Surrogate-model predictions for possibly hypothetical materials:

manganese metal (Mn) (Fm-3m, no. 225), single chromium impurity atom by ML-r²SCAN → impurity solution energy relative to its pure element -0.09 eV